Approximate values from a learned model for real and hypothetical materials:

Calculations on Ni3AuAg4 [P4/mmm] with ML-DFT (r2SCAN) yield a free-carrier plasma frequency of 5.29 eV.
Calculations on Ni3RhGa4 [Pm] with ML-DFT (r2SCAN) yield an unscreened plasma frequency ω_p from the r²SCAN functional of 4.69 eV.
Calculations on CaGa [Cmce] with ML-DFT (r2SCAN) yield a free-carrier plasma frequency of 3.35 eV.
With ML-DFT (r2SCAN), we obtain for Ni4Sb3As [P-6m2] a free-carrier plasma frequency of 5.64 eV.